Surrogate-model predictions (not first-principles results):

cubic Ge1 Pd27 Si26 (Pm3̄m, #221) by ML-r2SCAN => estimated energy band gap 0.0 eV